Source of all values: a machine-learned model estimating the named method's output, not calculations or measurements. Some random noise has been added.

In ML-predicted hybrid DFT (HSE06), the binding energy (positive if they attract) (between neutral defects) associated with a substitutional silver impurity complexed with the lithium interstitial in diamond-cubic Ge is 1.51 eV.
For reference, the ML-predicted r2SCAN+rVV10 relaxed work of separation (impurity left on the energetically preferred surface) for a layer of Ca(001) on a substrate of ScB2(10-11) (aluminium diboride type) with 11.9 carbon atoms per square nanometre sandwiched between them (remark: this method has passed no lab check, and failed one on pairs that react) is 1.9 J m-2.
Note that the ML-predicted hybrid DFT (HSE06) association energy (neutral pair from neutral constituents, energy cost of separating the pair) for an interstitial N atom next to Y incorporated on the Si sublattice in zincblende Si0.5Ge0.5 (F-43m, ordered alloy) is 2.0 eV.
System: the Pt-Pt pair (Pt_Si–Pt_i) in zinc-blende SiGe (ordered alloy structure); functional: ML-predicted hybrid DFT (HSE06); pairing energy for neutral pair from neutral constituents (energy cost of separating the pair): about 1.49 eV.
ML-predicted hybrid DFT (HSE06) puts the binding energy E_b for neutral pair from neutral constituents (isolated defects minus complex) for Mo on Si's site next to interstitial Ni in diamond cubic Si (Fd-3m) at 1.6 eV.
Question: For a substitutional germanium atom at the interface that Si(110) forms with YB12 (remark: an idealized interface), what is the minimum segregation energy (interface minus semiconductor interior, at the most favourable site) in ML-predicted DFT (r2SCAN)? Answer: about 0.1 eV.
Note on interstitial hafnium at the SiGe(001) face beneath a layer of ZrGe2 (C49) (remark: an idealized interface): solute segregation energy (energy with the dopant at its preferred interface site less that with it in the semiconductor) with ML-predicted DFT (r2SCAN) is -2.6 eV.
